We used a machine-learned model to estimate what the named method would give for every value below; these are not calculations or measurements. Some random noise has been added.

Based on ML-predicted r2SCAN, the interface segregation energy for substitutional Ge placed at the amorphous Al0.6Ti0.4O1.7-on-Si(001) interface (remark: an idealized interface; a learned potential made the glass) is estimated at about 0.2 eV.
ML-predicted r2SCAN segregation energy for one N atom in place of a host Si atom at the junction of amorphous Zr0.9Y0.1O1.95 and Si(001) (remark: an idealized interface; a learned potential made the glass): about -1.5 eV.
We report the ML-predicted r2SCAN bulk-to-interface segregation energy for Sn substituting for Ge at the boundary between Ge(001) and a film of Ti (remark: an idealized interface) as -0.75 eV.
Entry for the Ca5Si3 (relaxed from COD 1525743)/Ge(001) heterointerface hosting an interstitial Zr atom (remark: an idealized interface): ML-predicted r2SCAN dopant segregation energy (positive if the dopant prefers the semiconductor interior to every interface site) = -2.42 eV.
For the interfacial dopant segregation energy of the N-on-Ge substitution placed at the HfSi2 (C49)-on-Ge(001) interface (remark: an idealized interface), ML-predicted r2SCAN yields -3.4 eV.
With ML-predicted r2SCAN, the dopant segregation energy (positive if the dopant prefers the semiconductor interior to every interface site) for the amorphous Hf0.6Mg0.4O1.6/Si(001) interface with Mn at an interstitial site (remark: an idealized interface; a learned potential made the glass) is about 0.29 eV.
With exchange and correlation described by ML-predicted r2SCAN, the energy of segregation (dopant at the optimal interface site minus dopant in the semiconductor) for Cl at an interstitial site at the junction of amorphous Sc0.9Hf0.1O1.55 and Si(001) (remark: an idealized interface; a learned potential made the glass) is about -6.67 eV.
If you need the best-site segregation energy (interface minus semiconductor interior) for an interstitial F atom at the boundary between Si(001) and a film of Nb3Pt (remark: an idealized interface), ML-predicted r2SCAN gives -1.73 eV.
Next is the Y3Si5/SiGe(001) heterointerface hosting the In_Si substitutional defect (remark: an idealized interface), where ML-predicted r2SCAN puts the interface segregation energy (referenced to the dopant inside the semiconductor, negative if the best interface site attracts it) at -0.99 eV.
Turning to a single B atom replacing Si at the interface of Tm on SiGe(110) (remark: an idealized interface), the ML-predicted r2SCAN segregation energy (energy change on moving the dopant from inside the semiconductor to its most stable interface site) amounts to -0.71 eV.
